Surrogate-model predictions for possibly hypothetical materials (not first-principles results).

When the Sn impurity in Mo at T = 650 K is calculated with ML-DFT (r2SCAN), the grain boundary segregation free energy is -0.9 eV.
We ran ML-hybrid DFT (HSE06) on AlScCdO4 in Pnma and found that its estimated band gap E_g is 4.5 eV.
We ran ML-DFT (r2SCAN) on the (110) facet of Ga6BeGeAs8 in F-43m and found that its ionisation energy is 5.1 eV.
When Bi4Zn4Sr3BaH4 in C2 is calculated with ML-r²SCAN+rVV10, the formation enthalpy is -0.6 eV per atom.
When Al2MnTe4 in Fd-3m is calculated with ML-DFT (r2SCAN), the average linear thermal expansivity at T = 300 K is 9 10⁻⁶/K.
We ran ML-DFT (r2SCAN) on CeCa2H8 in Immm and found that its electron band mass is 18 m_e.
When Nb2SrBa2As4 in C2/m is calculated with ML-DFT (r2SCAN), the unscreened plasma frequency is 2.0 eV.
We ran ML-DFT (r2SCAN) on Ti2Np3Ce4Ba3P15 in P21 and found that its electron band mass is 11 m_e.